Surrogate-model predictions

estimated HSE06 run on monoclinic ZrO2, complex of a nickel atom occupying a zirconium site and a K_i interstitial (remark: shallow levels aren't counted) finished: (+1/0) level measured from the valence band maximum = 1.29 eV
ML-HSE06 run on wurtzite ZnO, nearest-neighbour configuration of a single Si atom replacing O and a single C interstitial (remark: shallow levels aren't counted) finished: ε(+1/0) referenced to the valence band edge = 1.97 eV
surrogate HSE06 run on B1 MgO, Y at a site normally held by Mg immediately neighbouring I on the O sublattice (remark: shallow levels aren't counted) finished: +3/+2 thermodynamic level (from VBM) = 0.1 eV
ML-HSE06 run on wurtzite AlN [P63mc], Mg_Al-N_i pair (remark: shallow levels aren't counted) finished: transition level above valence band (+1/0) = 1.11 eV
surrogate r2SCAN run on InGaZnO4 [P2/m], 0 state of diffusing Si interstitials, ordered crystalline finished: migration barrier = 0.95 eV
ML-hybrid DFT (HSE06) run on alpha-quartz silicon dioxide [P3₂21], pair made of a vanadium interstitial and strontium on the silicon site finished: binding energy (positive if they attract) (Sr_Si(-2) + vanadium_i(+1) → Sr_Si–vanadium_i(-1)) = 3.08 eV
surrogate HSE06 run on rutile SnO2, C at an O site paired with a Cl_i interstitial finished: charge-neutral pair binding energy = 2.17 eV
surrogate HSE06 run on zinc-blende InP, Ga at a site normally held by In and one Ga atom in place of a host P atom side by side finished: binding energy of the neutral pair = 0.43 eV
estimated HSE06 run on 4H-SiC, nearest-neighbor pair of N replacing a C atom and an Al_Si substitution finished: binding energy in the neutral charge state = 3.94 eV
ML-HSE06 run on zircon (ZrSiO4), Be_Si-S_O complex (remark: shallow levels aren't counted) finished: energy of the +4/+2 transition below the conduction band bottom = 5.23 eV
ML-estimated HSE06 run on ferroelectric orthorhombic HfO2, complex of an interstitial H atom and interstitial Li at nearest-neighbour separation finished: binding energy (positive if they attract) (H_i(+1) + Li_i(+1) → H_i–Li_i(+2)) = -0.07 eV
estimated HSE06 run on beta-Si3N4, nearest-neighbor pair of Ta substituting for Si and Ca replacing a Si atom finished: binding energy (positive if they attract) (between neutral defects) = 3.68 eV
ML-estimated HSE06 run on diamond cubic Si [Fd-3m], Li interstitial in the first coordination shell of N substituting for Si finished: defect-pair binding energy for N_Si(0) + Li_i(+1) → N_Si–Li_i(+1) = 0.31 eV
ML-estimated HSE06 run on β-Ga2O3, Cd on Ga's site next to S on O's site finished: binding energy associated with Cd_Ga(-1) + S_O(+4) → Cd_Ga–S_O(+3) = 1.99 eV
ML-estimated HSE06 run on zinc-blende Si₀.₅Ge₀.₅ [F4̄3m, #216], complex of interstitial vanadium and interstitial H, ordered alloy structure finished: complex binding energy for neutral defects (> 0 is attractive) = 1.95 eV
ML-estimated HSE06 run on diamond-cubic Ge [Fd-3m], O substituting for Ge paired with interstitial C (remark: shallow levels aren't counted) finished: +1/0 level, VBM-referenced = 0.12 eV
estimated HSE06 run on B3 AlAs, nearest-neighbour pair of an interstitial Cl atom and a single Na interstitial finished: Fermi-level-dependent binding energy at the conduction band's bottom = 0.68 eV
ML-HSE06 run on bixbyite Y2O3, La_Y substitutional defect in the first coordination shell of the Lu-on-Y substitution finished: fixed-charge binding energy for La_Y(0) + Lu_Y(-1) → La_Y–Lu_Y(-1) = 0.12 eV
ML-HSE06 run on HfZrO4 [Pc], substitutional C on the Hf site directly beside a single Si atom replacing Hf, an ordered alloy (remark: shallow levels aren't counted) finished: energy of the +4/+3 transition below the conduction band bottom = 5.17 eV
ML-estimated HSE06 run on quartz-type GeO2, C on Ge's site next to a vacancy of O (remark: shallow levels aren't counted) finished: transition level for +2/0 relative to the VBM = 3.4 eV
ML-HSE06 run on α-Al2O3, W_Al-Y_Al pair (remark: shallow levels aren't counted) finished: +3/+2 level relative to the VBM = 2.5 eV
estimated HSE06 run on wurtzite GaN, substitutional Zn on the Ga site with one Fe atom in an interstitial position as its nearest neighbour (remark: shallow levels aren't counted) finished: location of ε(+2/+1) above the valence band edge = 0.43 eV
surrogate HSE06 run on bixbyite In2O3 [Ia-3], B_In-Lu_In complex finished: binding energy for all-neutral constituents = 0.18 eV
estimated HSE06 run on zinc-blende ZnTe, Mg_Zn-Na_Zn complex finished: binding energy with pair and constituents neutral = 0.06 eV
ML-HSE06 run on wurtzite BeO [P63mc], interstitial Na beside Ga replacing a Be atom finished: binding energy at E_F = the conduction band's bottom = 0.97 eV
ML-predicted r2SCAN run on zinc-blende GaP, F substituting P and migrating via a P vacancy in the +3 charge state finished: kinetic barrier to long-range diffusion = 2.37 eV
ML-predicted r2SCAN run on hafnon, HfSiO4, Fe_i, q = +2 finished: kinetic barrier to long-range diffusion = 0.55 eV